Machine-learning estimates for materials that may not exist (not simulated directly):

ML-r2SCAN meta-GGA run on HfIn3 in No. 160 finished: plasma frequency ωp = 4.59 eV
ML-r2SCAN meta-GGA run on ScCu2 in No. 227 finished: ħω_p (r²SCAN) = 4.64 eV
ML-r2SCAN+rVV10 run on La4Bi2O in No. 139 finished: plasma frequency ωp = 2.76 eV
ML-r2SCAN, from the Fermi surface run on RbSr3In20Ag13 in No. 4 finished: average plasma frequency = 3.22 eV
ML-r2SCAN, from the Fermi surface run on YCu2GaAl in No. 44 finished: average plasma frequency = 5.95 eV
ML-r2SCAN meta-GGA run on Hf3Sc8Mo in No. 31 finished: plasma frequency ωp = 1.74 eV
ML-r2SCAN meta-GGA run on BaCr2Te4 in No. 12 finished: plasma frequency ωp = 1.05 eV
ML-r2SCAN meta-GGA run on HfNiGaGe in No. 129 finished: plasma frequency ωp = 4.56 eV
ML-r2SCAN meta-GGA run on MnNiGe4Pd5Rh in No. 59 finished: plasma frequency ωp = 3.64 eV
ML-r2SCAN meta-GGA run on SnAg2In10 in No. 69 finished: plasma frequency ωp = 6.88 eV
ML-r2SCAN meta-GGA run on Ca2MgV3Zn2Pd7 in C2/m finished: plasma frequency ωp = 2.17 eV
ML-r2SCAN meta-GGA run on MnNiGe in No. 129 finished: plasma frequency ωp = 4.00 eV